These calculated values have been blurred a little, so none is exact

The (Nb_{Hf}–In_{Hf}) defect complex in monoclinic hafnium oxide was studied in approximate HSE06, where its trap level Et − Ev (2−/1−) equals 4.93 eV.